Estimated by a model fitted to DFT

Calculations on β-W(111) with a Nb4N5(100) overlayer with estimated r2SCAN+rVV10 yield a separation work of 4.3 J m⁻².
Calculations on ZrIr3(100) with a MgPd(111) overlayer with estimated r2SCAN+rVV10 yield a separation work of 3.8 J m⁻².
Calculations on lead selenide (100) with a tin selenide (010) [Cmcm] overlayer with estimated r2SCAN+rVV10 yield a separation work of 0.4 J m⁻².
With estimated r2SCAN+rVV10, we obtain for cobalt aluminide (110) in contact with magnesium tungstate (−111) (remark: this method failed a lab check: a work of adhesion's change between two substrates) an ideal work of separation (W_sep) of 1.1 J m⁻².
Calculations on AlGaN2(010) [wurtzite (10-10)] with a disilicon dinitride oxide (110) overlayer with estimated r2SCAN+rVV10 yield a separation work of 1.8 J m⁻².
Calculations on Ru4Si3(001) with a CuAu(110) overlayer with estimated r2SCAN+rVV10 yield a separation work of 3.1 J m⁻².
Calculations on gallium fluoride (0001) with a niobium digermanide (0001) overlayer with estimated r2SCAN+rVV10 (remark: this method failed a lab check: work of separation) yield a separation work of 1.6 J m⁻².
With estimated r2SCAN+rVV10, we obtain for P63/mmc TlInS2(0001) on P42/nmc ZrO2(001) a separation work of 0.3 J m⁻².
Calculations on cobalt(0001) in contact with zinc tungstate (010) with estimated r2SCAN+rVV10 (remark: this method failed a lab check: a work of adhesion's change between two substrates) yield an ideal work of separation (W_sep) of 1 J m⁻².
With estimated r2SCAN+rVV10, we obtain for lanthanum(111) in contact with graphite-structured carbon(0001) (remark: this method failed its lab check) an ideal work of separation (W_sep) of 0.8 J m⁻².
With estimated r2SCAN+rVV10, we obtain for Pd16S7(110) with a lead(111) overlayer a separation work of 2.2 J m⁻².
Calculations on Ba2ZnN2(110) with a Zr3Te(101) overlayer with estimated r2SCAN+rVV10 (remark: this method failed a lab check: work of separation) yield a separation work of 1.7 J m⁻².
With estimated r2SCAN+rVV10, we obtain for TiRe(110) with a LiPd(10-11) overlayer a separation work of 3.3 J m⁻².
Calculations on aluminum(111) with a FeNi3(110) overlayer with estimated r2SCAN+rVV10 yield a separation work of 4.4 J m⁻².
Calculations on Pm-3m KMgH3(100) on P21/c NdS2(100) with estimated r2SCAN+rVV10 yield a separation work of 0.4 J m⁻².
With estimated r2SCAN+rVV10, we obtain for SiGe(110) with a lead telluride (110) overlayer a separation work of 1 J m⁻².
With estimated r2SCAN+rVV10, we obtain for niobium(110) in contact with potassium bromide (110) (remark: this method failed a lab check: a work of adhesion's change between two substrates) an ideal work of separation (W_sep) of 0.5 J m⁻².
Calculations on magnesium silicon arsenide (101) with a silver aluminate (10-10) overlayer with estimated r2SCAN+rVV10 yield a separation work of 1.1 J m⁻².
With estimated r2SCAN+rVV10, we obtain for titanium monosilicide (001) with a hafnium carbide (100) overlayer a separation work of 2.4 J m⁻².
Calculations on copper tantalum sulfide (100) with a dicesium trisulfide (010) overlayer with estimated r2SCAN+rVV10 yield a separation work of 0.9 J m⁻².